A fitted model's guesses.

GaAs0.0625Sb0.9375/In0.375Ga0.625As0.75Sb0.25 on In0.5Ga0.5As(001) by ML-HSE06 + SOC (remark: this method failed a lab check) -> hole barrier from the first layer into the second 0.50 eV